Approximate values from a learned model.

With ML-r²SCAN, we obtain for monoclinic gallium titanium tantalum oxide (GaTi2TaO8) (P2_1/m, monoclinic) a shear modulus of 81 GPa.
Calculations on Cs2K4Hf7Sn2Se4O19 (P-1) (at 300 K) with ML-r²SCAN yield an isotopically pure lattice thermal conductivity of 2.04 W/(m K).
Calculations on a neutral Se vacancy in Mg2Zn3SeS4 (Cm) (Se-rich) with ML-r²SCAN yield a formation energy of 4.04 eV.
With ML-r²SCAN, we obtain for the (10-1) surface plane of monoclinic titanium tantalum carbide (Ti2Ta2C3) (C2/m, monoclinic) a work function of 3.85 eV.